Estimates, from a fitted model

ML-estimated ΔH_f [eV/atom]:
TaCu, 0.01
ReLaTe₈Cl₁₁, -0.9
Ba2CoSe3, -1.6
OsH₂SeO₅ [C2/c], -1.0
CoScO₃ perovskite, -2.6
MnMgC₃O₉, -1.8
PrPt3, -0.8
RhCo₂Ge, -0.25
Ru₀.₉₅Hf₀.₀₅S₁.₉₇, -0.72
NiSe₄AsHg₃, -0.23
BrCl [Cmcm], -0.12
YbNaH₄, -0.48
Ge(SO4)2, -1.5
Cs8Sb2PdCl2F24, -2.5
ZrN2, -1.3
BiNO₄ [Pcca], -0.67
Sc₆N₅, -2.0
ClF, -0.50
Nb₂ScNO₅, -2.9
ErSBr, -2.3
Ga₂O₅Ti, -2.6
ReAgS₄, -0.32
Ta5P4, -0.8
ZrSi₃, -0.56